Approximate values: calculated results with some random noise added.

For reference, the approximate HSE06 E$_{b}$ (positive = bound) for neutral pair from neutral constituents for B on Al's site next to Ca on Al's site in wurtzite AlN (P63mc) is about 1.0 eV.
For reference, the approximate HSE06 E$_{b}$ (positive = bound) for neutral pair from neutral constituents for Ga on Al's site next to Hf on Al's site in α-Al2O3 (R-3c) is 0.3 eV.
As for the $\mathrm{V_{C}}$–$\mathrm{O_{C}}$ pair in zinc-blende carborundum, the E$_{b}$ (positive = bound) for neutral pair from neutral constituents with approximate HSE06 comes out at 1.81 eV.
In the case of the $\mathrm{Mo_{In}}$–$\mathrm{Hf_{In}}$ pair in cubic diindium trioxide, the E$_{b}$ (positive = bound) for neutral pair from neutral constituents from approximate HSE06 is about -1.10 eV.
The entry for the $\mathrm{P_{Si}}$–$\mathrm{N_{O}}$ pair in hafnon (hafnium(IV) silicate) records the approximate HSE06 E$_{b}$ (positive = bound) for neutral pair from neutral constituents as about 5.1 eV.
The approximate HSE06 value of the E$_{b}$ (positive = bound) for neutral pair from neutral constituents for the $\mathrm{Te_{P}}$–$\mathrm{S_{P}}$ pair in cubic gallium monophosphide (remark: the host may rearrange around S_P–Te_P(0)) is about 0.56 eV.
Based on approximate HSE06, the E$_{b}$ (positive = bound) for neutral pair from neutral constituents for the $\mathrm{S_{N}}$–$\mathrm{As_{N}}$ pair in wurtzite gallium mononitride is estimated at about 0.01 eV.
Evaluating the E$_{b}$ (positive = bound) for neutral pair from neutral constituents for the $\mathrm{Si_{Y}}$–$\mathrm{Al_{Y}}$ pair in bixbyite yttrium sesquioxide with approximate HSE06 gives 0.9 eV.
Question: For the $\mathrm{Zn_{Sn}}$–$\mathrm{Al_{Sn}}$ pair in cassiterite (tin(IV) oxide) (remark: the host may rearrange around Al_Sn–Zn_Sn(0)), what is the E$_{b}$ (positive = bound) for neutral pair from neutral constituents in approximate HSE06? Answer: 1.02 eV.
Density functional theory with approximate HSE06 puts the E$_{b}$ (positive = bound) for neutral pair from neutral constituents for the $\mathrm{Si_{Ge}}$–$\mathrm{B_{Ge}}$ pair in germanium-I at 0.56 eV.
Question: For the $\mathrm{Si_{Hf}}$–$\mathrm{Mg_{Hf}}$ pair in monoclinic hafnium(IV) oxide (remark: the host may rearrange around Mg_Hf–Si_Hf(0)), what is the E$_{b}$ (positive = bound) for neutral pair from neutral constituents in approximate HSE06? Answer: about 1.2 eV.
